Estimates, from a fitted model

For each compound: ML-estimated bandgap [electron volts]; ML-estimated bulk modulus K [GPa]
PrP5 | 0.62, 51
Nb6Sb3PO25 | 3.57, 114
V2Tl3.4As0.6S11 | 1.52, 22.4
InFe0.8Co0.2O3 | 1.98, 188
Cu2S2Cl2O5 | 2.97, 18.4
Rb4Tb2SnS7 | 2.92, 31.4
Mg2Ga2Se1.9O0.1S3 | 2.89, 44.2
Cd2Te3P2Pb2O15 | 3.94, 49.3